Rough figures, taken from calculations and perturbed at random

Q: What does approximate HSE06 give for Be on Al's site next to Be on Al's site in zinc-blende AlAs (F-43m)?
A: The charge-conserving binding energy for Be_Al(-1) + Be_Al(-1) + h⁺ → Be_Al–Be_Al(-1) is 0.14 eV.

Task: estimate the approximate r2SCAN result for interstitially diffusing He in W (bcc).
Answer: migration enthalpy (in all three dimensions) 0.12 eV

Q: What does approximate HSE06 give for one Mg atom in place of a host Hf atom next to W occupying one Hf site in HfZrO4 (Pc) (an ordered alloy)?
A: The transition level above valence band (+1/0) is 1 eV.

Q: What does approximate HSE06 give for carbon in place of one oxygen atom paired with a vacancy on the oxygen site in c-In2O3?
A: The energy released by the reaction C_O(+2) + v_O(+1) + 3 e⁻ → C_O–v_O(0) is 1.69 eV.

Q: What does approximate HSE06 give for Sn replacing a Ga atom next to a Sn atom occupying an In site in InGaZnO4 (P2/m) (an ordered alloy)?
A: The fixed-charge binding energy for Sn_Ga(+1) + Sn_In(+1) → Sn_Ga–Sn_In(+2) is -0.12 eV.

Task: estimate the approximate HSE06 result for the B_Si-Be_Si pair in 4H-SiC.
Answer: ε(-2/-3) measured down from the conduction band edge 1.08 eV

Q: What does approximate r2SCAN give for migration of interstitial Au in CaF2 (Fm-3m) (fluorite-type, charge -1) (remark: In r2SCAN a form with the displaced host atom further from the guest, or the host further rearranged, lies up to 0.6 eV below the lowest compact form; The lowest form's or the saddle's largest moves, in the smaller cell and then in HSE06, add up to over 0.8 Å, so HSE06's value is less sure)?
A: The kinetic barrier to long-range diffusion (within the (1 1 1) plane) is 0.02 eV.

Task: estimate the approximate HSE06 result for a nearest-neighbor pair of a vacancy on the As site and Si substituting for In in In0.5Ga0.5As, with In and Ga in alternate (001) planes (the real alloy is mostly random) (remark: the host may rearrange around Si_In–v_As(0)).
Answer: charge-neutral pair binding energy -0.56 eV

Q: What does approximate HSE06 give for a nearest-neighbor pair of substitutional Sc on the Zr sublattice and Ge replacing a Zr atom in monoclinic ZrO2 (P21/c) (remark: the host may rearrange around Ge_Zr–Sc_Zr(+1))?
A: The complex binding energy for total charge +1 is 0.5 eV.

Q: What does approximate HSE06 give for a single O interstitial in the first coordination shell of Pt substituting for Si in silicon?
A: The energy of the 0/-1 transition above the valence band top is 0.67 eV.

Q: What does approximate HSE06 give for a complex of yttrium replacing an aluminum atom and a vacancy on the aluminum site in wurtzite AlN (remark: Y_Al–v_Al can rearrange into a lower defect)?
A: The distance of the -1/-2 level below the conduction band is 3.28 eV.

Q: What does approximate r2SCAN give for interstitial Au [-1] in SiO2 (P3221) (α-quartz)?
A: The energy barrier for diffusion (excluding formation) (along [0 0 1]) is 0.33 eV.

Q: What does approximate HSE06 give for N vacancy in orthorhombic Si2N2O (remark: v_N(0) can rearrange into a lower defect; v_N can rearrange into a lower defect)?
A: The transition level above valence band (+1/0) is 2.68 eV.

Q: What does approximate HSE06 give for interstitial H beside F replacing an O atom in rock-salt MgO?
A: The binding energy (positive if they attract) (between neutral defects) is 4.33 eV.

Q: What does approximate HSE06 give for an empty O lattice site immediately neighbouring Y substituting for Hf in polar orthorhombic HfO2?
A: The +2/+1 level relative to the VBM is 0.09 eV.

Task: estimate the approximate HSE06 result for a nearest-neighbor pair of zirconium substituting for gallium and substitutional chlorine on the oxygen sublattice in β-Ga2O3.
Answer: complex binding energy with E_F at the host's own trapped hole's level -0.67 eV